Estimates, from a fitted model

ML-estimated energy gap [eV]:
MoS0.05Se1.95 = 1.48
PrCsZnSe3 = 2.52
K3ScCl6 = 5.25
Hf2SnS6 = 1.80
tetragonal Ge0.15Sn0.85O [P4/nmm, No. 129] = 1.56
orthorhombic Sr0.86La0.14SnO3 [Pnma, No. 62] = 4.38
CsNbMo0.4W0.6O6 = 3.23
LiSb(PS3)2 = 2.42
Sr2NiS3O9 = 3.84
Zn0.91Cd0.09Te = 2.20
cubic Be0.6Mg0.4O [Fm-3m, No. 225] = 8.95
NdSeBO2 = 3.27
CsNiI2.7H0.3 = 1.36
BaNa2GeO4 = 4.87
K2.76Tl0.24NdP2S8 = 2.94
CuIn2Se4Tl = 1.13
KPrCdSe3 = 2.44
Er0.9Ho0.1V2BiO8 = 2.67
Fe2.6Ga0.0126Al0.1974O4 = 2.22
Cs2PtI5.92Br0.08 = 1.29
tetragonal CaO5Ir [P4/mmm, No. 123] = 0.62
LiTiCu3O4 = 2.20
GeBi4Se7 = 0.42
BiI0.58Cl0.42O = 1.92